Estimated by a model fitted to DFT

| Crystal | Theory | Remark | Work of separation [J/m²] |
|---|---|---|---|
| rock-salt HoS(100) deposited on cubic AuZn(100) | surrogate r2SCAN+rVV10 | - | 1.74 |
| P-4m2 AlGaAs2(001) [zincblende (100)] on Fd-3m Si(110) | surrogate r2SCAN+rVV10 | - | 1.72 |
| tetragonal FePt(100) deposited on β-Ag2MoO4(110) | surrogate r2SCAN+rVV10 | this method failed a lab check: work of separation | 1.8 |
| rhombohedral KNdTe2(10-11) deposited on tetragonal Th2N2Te(103) | surrogate r2SCAN+rVV10 | - | 0.67 |